Within ML-r2SCAN+rVV10, Cu(111) on Sr-terminated SrHfO3(010) (remark: this method failed a lab check) is found to have a work of separation of 0.93 J/m^2.